Surrogate-model predictions

Compound, Method, Remark, Work of separation [J/m²]
F-43m NiMnSb(100)/Fm-3m TiC(100) interface, ML-predicted r2SCAN+rVV10, -, 2.96
I41/amd YSi2(001)/Fm-3m Pd(110) interface, ML-predicted r2SCAN+rVV10, -, 4.51
C2/c Cu6Sn5(100) on R-3m SrZrN2(10-14), ML-predicted r2SCAN+rVV10, this method failed a lab check: work of separation, 1.26
P63/mmc BN(0001) on P63/mmc MgMoN2(0001), ML-predicted r2SCAN+rVV10, -, 0.63
P6/mmm NdGa2(10-11)/P63/mmc Nb2AlC(0001) interface, ML-predicted r2SCAN+rVV10, -, 3.43
Al(001)/LiYF4(112) (scheelite structure), ML-predicted r2SCAN+rVV10, this method failed a lab check: a work of adhesion's change between two substrates, 0.34
Pnma BaBr2(100)/R-3c AlF3(01-12) interface, ML-predicted r2SCAN+rVV10, -, 0.9
Pm-3n Mo3Si(100)/Pm-3m ScPt(110) interface, ML-predicted r2SCAN+rVV10, -, 3.41
Ru(0001)/TiSi(110) (FeB structure), ML-predicted r2SCAN+rVV10, "this method has passed no lab check, and failed one on pairs that react", 4.26
Cmcm ScGe(001) on Pnma Sr2Si(001), ML-predicted r2SCAN+rVV10, this method failed a lab check: work of separation, 1.19
R-3 Pd20Te7(11-20) on R-3m RbLuSe2(10-14), ML-predicted r2SCAN+rVV10, this method failed a lab check: work of separation, 0.87
C2/m NbSb2(001)/P2/c InTaO4(11-1) interface, ML-predicted r2SCAN+rVV10, this method failed a lab check: work of separation, 1.71
P63/mmc MnSb(10-11)/Pbam Pb3O4(100) interface, ML-predicted r2SCAN+rVV10, this method failed a lab check: work of separation, 1.63
P6322 Ni3N(0001)/P4/mmm MnIr(110) interface, ML-predicted r2SCAN+rVV10, -, 4.57
Fm-3m Au(110)/Pnnm RuP2(010) interface, ML-predicted r2SCAN+rVV10, this method failed a lab check: work of separation, 2.15
P63/mmc Os(10-10)/P4/mmm MnIr(110) interface, ML-predicted r2SCAN+rVV10, -, 5.28
I4/mmm La2BiO2(103)/Pnma Cr3C2(001) interface, ML-predicted r2SCAN+rVV10, -, 1.98
I4/mcm Fe2B(001)/R-3c NdAlO3(01-12) interface, ML-predicted r2SCAN+rVV10, this method failed a lab check: work of separation, 2.1
Fd-3m ZnRh2O4(110)/P-43n Ag3PO4(110) interface, ML-predicted r2SCAN+rVV10, -, 1.62
P21/m TaS3(10-1)/Pm-3m LaSn3(110) interface, ML-predicted r2SCAN+rVV10, -, 0.91
Hf(0001)/MgO(110) (rock salt structure), ML-predicted r2SCAN+rVV10, this method failed a lab check: a work of adhesion's change between two substrates, 2.3
P213 RuSi(100)/Fm-3m TbN(100) interface, ML-predicted r2SCAN+rVV10, -, 2.8
Pm-3m SmRh(100)/Im-3m Mo(110) interface, ML-predicted r2SCAN+rVV10, -, 4.48
R-3m Y2C(0001) on P6422 TaSi2(10-10), ML-predicted r2SCAN+rVV10, -, 3.05